Surrogate-model predictions

| Crystal | Functional | Remark | W_sep [J/m²] |
|---|---|---|---|
| VIr₃ (110) on top of NiSb₂ (101) | ML-estimated r2SCAN+rVV10 | - | 2.99 |
| CuPN₂ (101) on top of tetragonal BaTiO₃ (100) | ML-estimated r2SCAN+rVV10 | - | 1.33 |
| Fe₂B (101) on top of Si (100) | ML-estimated r2SCAN+rVV10 | this method failed a lab check: work of separation | 3.41 |
| Fe (100) on top of Sr₃BiN (100) | ML-estimated r2SCAN+rVV10 | this method failed a lab check: work of separation | 1 |
| P42/mnm GeO2(100) on I-42d CdSnAs2(110) | ML-estimated r2SCAN+rVV10 | - | 0.69 |
| Cmcm ZrSi(010) on Pm-3n V3Si(100) | ML-estimated r2SCAN+rVV10 | - | 3.42 |
| Zr₂Se (100) on top of Bi₂GeTe₄ (0001) | ML-estimated r2SCAN+rVV10 | this method failed a lab check: work of separation | 1.28 |
| NbGe₂ (10-10) on top of BaGeF₆ (01-12) | ML-estimated r2SCAN+rVV10 | this method failed a lab check: work of separation | 0.79 |
| RuB₂ (100) on top of NbRu (110) | ML-estimated r2SCAN+rVV10 | - | 4.68 |
| LuIr₂ (110) on top of Zr₅Te₄ (100) | ML-estimated r2SCAN+rVV10 | - | 2.17 |
| Nd (0001) on top of Pd₇Se₄ (110) | ML-estimated r2SCAN+rVV10 | - | 3.12 |
| Ni₂Ge (100) on top of YPt₂ (110) | ML-estimated r2SCAN+rVV10 | - | 3.25 |
| In (001) on top of TiSi₂ (021) (Cmcm) | ML-estimated r2SCAN+rVV10 | - | 1.4 |
| BaS₃ (100) on top of Sr₄As₂O (001) | ML-estimated r2SCAN+rVV10 | - | 0.9 |
| LaGa₂ (0001) on top of SrGeTeO₆ (11-22) | ML-estimated r2SCAN+rVV10 | this method failed a lab check: work of separation | 3.96 |
| P213 PdGa(100) on P63/mmc CaIn2P2(0001) | ML-estimated r2SCAN+rVV10 | this method failed a lab check: work of separation | 1.99 |
| Na(110) on TaN(10−10) (tungsten carbide structure) | ML-estimated r2SCAN+rVV10 | this method has passed no lab check, and failed one on pairs that react | 1.36 |
| ScGe (001) on top of CuS (0001) | ML-estimated r2SCAN+rVV10 | - | 1.78 |
| TiRu (100) on top of Nb₆C₅ (11-1) | ML-estimated r2SCAN+rVV10 | - | 4.39 |
| YPO₄ (100) on top of hexagonal MoTe₂ (0001) | ML-estimated r2SCAN+rVV10 | - | 0.36 |
| Ta (110) deposited on Sr-ended SrSnO₃ (010) (orthorhombic perovskite type) | ML-estimated r2SCAN+rVV10 | this method failed a lab check: a work of adhesion's change between two substrates | 1.61 |
| cubic La (100) on top of HfMo₂ (110) | ML-estimated r2SCAN+rVV10 | - | 3.03 |
| Co₂FeAl (100) on top of Yb (100) | ML-estimated r2SCAN+rVV10 | - | 2.37 |
| SrTl (111) on top of Au (110) | ML-estimated r2SCAN+rVV10 | - | 2.49 |